Estimated by a model fitted to DFT

At the ML-estimated DFT-HSE06 level, the F$_{O}$-La$_{Hf}$ associate in m-hafnium oxide shows a binding energy for (F$_{O}$–La$_{Hf}$)′′ formed from F$_{O}$′ + La$_{Hf}$′ (isolated defects minus complex) of 0.54 eV.

At the surrogate DFT-HSE06 level, fluorine incorporated on the nitrogen sublattice paired with vanadium in an interstitial position in GaN (gallium nitride) (remark: shallow levels aren't counted) shows a (3+/2+) thermodynamic transition level above the valence band edge of 1.66 eV.

According to surrogate DFT-r2SCAN, helium hopping between interstitial positions in Ag (silver) has a migration barrier of 0.13 eV.

According to ML-estimated DFT-HSE06, tantalum incorporated on the gallium sublattice paired with vanadium in an interstitial position in beta-gallium oxide (C2/m) (remark: shallow levels aren't counted) has a (4+/3+) thermodynamic transition level above the valence band edge of 2.49 eV.